Surrogate-model predictions

Ti migration by the interstitial mechanism in HfO2 (Pca21) (polar orthorhombic, charge +1) was studied in estimated DFT (r2SCAN), where its migration barrier equals 2.71 eV.

Pt_Si-N_i in silicon-I was studied in estimated hybrid DFT (HSE06), where its pairing energy ((Pt_Si-N_i)× from Pt_Si× + N_i×, positive if bound) equals 1.47 eV.

Within ML-DFT (r2SCAN), diffusion of the K_Al-V_Al complex in θ-alumina (C2/m, monoclinic) (charge state -5) is found to have a migration barrier of 2.84 eV.

Ca_Si-V_Si in sinoite (disilicon dinitride oxide) was studied in ML-predicted hybrid DFT (HSE06), where its pairing energy ((Ca_Si-V_Si)′ from Ca_Si′ + V_Si×, positive if bound) equals 2.8 eV.

Within ML-predicted hybrid DFT (HSE06), C_O-Sr_Hf in monoclinic HZO (HfZrO4) (Pc, monoclinic) (long-range-ordered alloy) (remark: shallow levels aren't counted) is found to have an acceptor ionization energy (0/1-) of 3.44 eV.

Be interstitial migration in 4H-silicon carbide (P63mc, hexagonal) (charge state 0) was studied in ML-estimated DFT (r2SCAN), where its migration barrier equals 1.91 eV.

Within estimated hybrid DFT (HSE06), Cl_O-C_i in wurtzite zinc oxide is found to have a pairing energy (neutral pair from neutral constituents, positive if bound) of -0.19 eV.

Within ML-predicted hybrid DFT (HSE06), Cl_S-F_S in molybdenite (molybdenum disulfide) (P63/mmc, hexagonal) is found to have a pairing energy ((Cl_S-F_S)′ from Cl_S× + F_S′, positive if bound) of 0.47 eV.

Be_W-Cu_i in 2H-tungsten diselenide (P63/mmc, hexagonal) was studied in ML-estimated hybrid DFT (HSE06), where its pairing energy ((Be_W-Cu_i)′′ from Be_W′′′ + Cu_i•, positive if bound) equals 1.62 eV.

Mg_Al-Sc_Al in 2H-aluminum nitride was studied in ML-predicted hybrid DFT (HSE06), where its pairing energy (Fermi energy at mid-gap, positive if bound) equals 0 eV.

Within estimated hybrid DFT (HSE06), S_O-W_Ti in rutile (titanium dioxide) (remark: shallow levels aren't counted) is found to have a (6+/4+) transition level above the valence band of 1.16 eV.

Pt migration by the vacancy mechanism in TiSi2 (Fddd) (C54, on Si's site, paired with a vacancy of Si) was studied in surrogate DFT (r2SCAN), where its migration barrier equals 1.36 eV.

Within ML-DFT (r2SCAN), diffusion of the S_O-V_O complex in rutile germanium dioxide (P42/mnm, tetragonal) (charge state 0) is found to have a migration barrier of 3.63 eV.

K interstitial migration in rutile tin dioxide (P42/mnm, tetragonal) (charge state +1) was studied in ML-estimated DFT (r2SCAN), where its migration barrier equals 0.35 eV.

C on Ge's site next to S on Ge's site in zinc-blende SiGe (F-43m) (an ordered alloy) was studied in surrogate hybrid DFT (HSE06), where its pairing energy (Fermi energy at mid-gap, positive if bound) equals 0.11 eV.

S_O-V_Cu in cubic cuprous oxide (Cu2O) (Pn-3m, cubic) was studied in ML-predicted hybrid DFT (HSE06), where its pairing energy ((S_O-V_Cu)′ from S_O× + V_Cu′, positive if bound) equals 0.52 eV.

La on In's site next to S on O's site in bixbyite In2O3 (Ia-3) was studied in ML-predicted hybrid DFT (HSE06), where its pairing energy (neutral pair from neutral constituents, positive if bound) equals -0.12 eV.

Within ML-predicted hybrid DFT (HSE06), Co_i-Li_i in monoclinic zirconia is found to have a pairing energy ((Co_i-Li_i)•• from Co_i• + Li_i•, positive if bound) of -0.02 eV.

Within estimated DFT (r2SCAN), diffusion of the B_Ti-V_Ti complex in rock-salt titanium nitride (Fm-3m, cubic) is found to have a migration barrier of 2.93 eV.

Mg_C-Ti_C in diamond (carbon) was studied in ML-predicted hybrid DFT (HSE06), where its pairing energy ((Mg_C-Ti_C)• from Mg_C• + Ti_C×, positive if bound) equals 4.23 eV.

Sn_Ga-Na_i in β-gallium oxide was studied in ML-hybrid DFT (HSE06), where its pairing energy (neutral pair from neutral constituents, positive if bound) equals -0.27 eV.

Within ML-predicted hybrid DFT (HSE06), interstitial Li next to interstitial Ni in zinc-blende GaAs (F-43m) is found to have a pairing energy ((Li_i-Ni_i)• from Li_i• + Ni_i×, positive if bound) of 0.14 eV.

K_i-N_i in zircon-type hafnium silicate was studied in surrogate hybrid DFT (HSE06) (remark: shallow levels aren't counted), where its (3+/2+) triple donor level above the valence band equals 1.34 eV.

N on As's site next to Na on Ga's site in CuAu-I ordered InGaAs2 (P-4m2) (an ordered alloy) was studied in ML-predicted hybrid DFT (HSE06), where its pairing energy (Fermi energy at the conduction band edge, positive if bound) equals 0.87 eV.

Ba_Ga-Cd_Ga in hexagonal gallium nitride was studied in ML-hybrid DFT (HSE06) (remark: shallow levels aren't counted), where its (1-/2-) double acceptor level above the valence band equals 1.68 eV.

Within estimated hybrid DFT (HSE06), Te on O's site next to interstitial F in cubic Sc2O3 (Ia-3) is found to have a pairing energy ((Te_O-F_i)′ from Te_O× + F_i′, positive if bound) of 0.66 eV.

F on O's site next to interstitial Cl in cubic Y2O3 (Ia-3) was studied in surrogate hybrid DFT (HSE06) (remark: shallow levels aren't counted), where its (3+/2+) triple donor level above the valence band equals 0.07 eV.

Diffusion of the Na_B-V_B complex in zinc-blende boron arsenide (F-43m, cubic) (charge state -3) was studied in ML-predicted DFT (r2SCAN), where its migration barrier equals 3.73 eV.

B on In's site next to Li on In's site in zinc-blende InP (F-43m) was studied in surrogate hybrid DFT (HSE06), where its pairing energy ((B_In-Li_In)′′ from B_In× + Li_In′′, positive if bound) equals 0.02 eV.

Within ML-predicted hybrid DFT (HSE06), S_O-Zn_Si in low quartz (silica) (remark: shallow levels aren't counted) is found to have a (1+/0) donor level above the valence band of 2.26 eV.

Br_N-Re_Si in beta-silicon nitride was studied in estimated hybrid DFT (HSE06), where its pairing energy ((Br_N-Re_Si)• from Br_N• + Re_Si×, positive if bound) equals 1.92 eV.

Ga_Ge-Sb_Ge in alpha-germanium was studied in estimated hybrid DFT (HSE06), where its pairing energy (neutral pair from neutral constituents, positive if bound) equals 1.19 eV.